1. HgO3SiZn (space group P-6m2): ML-DFT (r2SCAN) mean lattice thermal conductivity with one isotope of each element at 300 K by the Boltzmann equation in r2SCAN 5 W/(m K)
2. MgGeSb2 (space group I-42d), at 300 K: ML-r2SCAN+rVV10 isotopically pure lattice thermal conductivity 8 W/(m K)
3. Cu2HgGeSeS3 (space group Cm), at 300 K: ML-DFT (r2SCAN) isotopically pure lattice thermal conductivity 1.5 W/(m K)
4. CdCs2MgP2 (space group P-4m2): ML-DFT (r2SCAN) mean lattice thermal conductivity with one isotope of each element at 300 K by the Boltzmann equation in r2SCAN 1.9 W/(m K)
5. O4Sr3Zn (space group P-43m), 300 K: ML-DFT (r2SCAN) isotopically pure lattice thermal conductivity 7 W/(m K)
6. Ba5CuAs3 (space group P63/mcm), temperature: 300: ML-r2SCAN+rVV10 mean lattice thermal conductivity with one isotope of each element at 300 K by the Boltzmann equation in r2SCAN 0.8 W/(m K)
7. MoNb2O8 (space group P1), 300 K: ML-r2SCAN+rVV10 isotopically pure lattice thermal conductivity 5 W/(m K)
8. As3GaSnZn (space group C2221), temperature: 300: ML-r2SCAN+rVV10 mean lattice thermal conductivity with one isotope of each element at 300 K by the Boltzmann equation in r2SCAN 20 W/(m K)
9. CdGa2N4Sn (space group I-42m): ML-r2SCAN+rVV10 mean lattice thermal conductivity with one isotope of each element at 300 K by the Boltzmann equation in r2SCAN 49 W/(m K)
10. Ba3O9Sb2Zn (space group P-3m1), 300 K: ML-DFT (r2SCAN) isotopically pure lattice thermal conductivity 4 W/(m K)
11. TmInS3 (space group R3m), temperature: 300: ML-r2SCAN+rVV10 mean lattice thermal conductivity with one isotope of each element at 300 K by the Boltzmann equation in r2SCAN 10 W/(m K)
12. AgCd2AlS4 (space group I-42m): ML-DFT (r2SCAN) mean lattice thermal conductivity with one isotope of each element at 300 K by the Boltzmann equation in r2SCAN 2.2 W/(m K)
13. C4H3BrO4 (space group P-1), 300 K: ML-r2SCAN+rVV10 isotopically pure lattice thermal conductivity 1.5 W/(m K)
14. Er8InO22PRb6 (space group P-1), temperature: 300: ML-DFT (r2SCAN) mean lattice thermal conductivity with one isotope of each element at 300 K by the Boltzmann equation in r2SCAN 2.5 W/(m K)
15. pseudo-hollandite Cr5Se8Tl: ML-r2SCAN+rVV10 mean lattice thermal conductivity with one isotope of each element at 300 K by the Boltzmann equation in r2SCAN 1.6 W/(m K)
16. CuInS4Sn (space group Pna21), temperature: 300: ML-r2SCAN+rVV10 mean lattice thermal conductivity with one isotope of each element at 300 K by the Boltzmann equation in r2SCAN 5 W/(m K)
17. Ba3CuO6Sn (space group C2/c), 300 K: ML-DFT (r2SCAN) isotopically pure lattice thermal conductivity 4 W/(m K)
18. HfI2 (space group R3m): ML-r2SCAN+rVV10 mean lattice thermal conductivity with one isotope of each element at 300 K by the Boltzmann equation in r2SCAN 10 W/(m K)
19. Ca3CrSi3Cl2F4 (space group P-1), at 300 K: ML-DFT (r2SCAN) isotopically pure lattice thermal conductivity 2.5 W/(m K)
20. Mg2SnSiAs4 (space group I-4), at 300 K: ML-r2SCAN+rVV10 isotopically pure lattice thermal conductivity 14 W/(m K)
21. Bi4Na3O18Re3S4 (space group I-42d), 300 K: ML-DFT (r2SCAN) isotopically pure lattice thermal conductivity 0.6 W/(m K)
22. Na3SiGe2Se9 (space group P-31m), at 300 K: ML-r2SCAN+rVV10 isotopically pure lattice thermal conductivity 0.6 W/(m K)
23. Mg32S6Se25Te (space group P3m1), 300 K: ML-DFT (r2SCAN) isotopically pure lattice thermal conductivity 10 W/(m K)
24. B2Be2N5P (space group P21), 300 K: ML-DFT (r2SCAN) isotopically pure lattice thermal conductivity 129 W/(m K)
25. C10H16O5 (space group P-1), 300 K: ML-DFT (r2SCAN) isotopically pure lattice thermal conductivity 1.4 W/(m K)
26. Ac2O10Sb2SrZn (space group C2/c): ML-DFT (r2SCAN) mean lattice thermal conductivity with one isotope of each element at 300 K by the Boltzmann equation in r2SCAN 1.9 W/(m K)
27. Cs2Ba2Ca2H6SeS (space group P4/nmm), temperature: 300: ML-r2SCAN+rVV10 mean lattice thermal conductivity with one isotope of each element at 300 K by the Boltzmann equation in r2SCAN 2.2 W/(m K)
28. Sn2Ga2TeSe3 (space group C2), at 300 K: ML-DFT (r2SCAN) isotopically pure lattice thermal conductivity 1.6 W/(m K)
29. Li2Mo3Se4 (space group P-1), at 300 K: ML-DFT (r2SCAN) isotopically pure lattice thermal conductivity 2.4 W/(m K)
30. Al5As3Se3 (space group Pmm2), temperature: 300: ML-DFT (r2SCAN) mean lattice thermal conductivity with one isotope of each element at 300 K by the Boltzmann equation in r2SCAN 17 W/(m K)
31. Ag2CdGeO4 (space group Pmn21), temperature: 300: ML-DFT (r2SCAN) mean lattice thermal conductivity with one isotope of each element at 300 K by the Boltzmann equation in r2SCAN 0.7 W/(m K)
32. Br12C3Cd2N6Sr6Zn (space group Pc): ML-DFT (r2SCAN) mean lattice thermal conductivity with one isotope of each element at 300 K by the Boltzmann equation in r2SCAN 0.4 W/(m K)